According to ML-DFT (r2SCAN), Au₈Ru₂Cr in C2/m has an ω_p of 3.6 eV.
At the ML-DFT (r2SCAN) level, Al₃Sc₂Sm in P6/mmm shows an ω_p of 3.6 eV.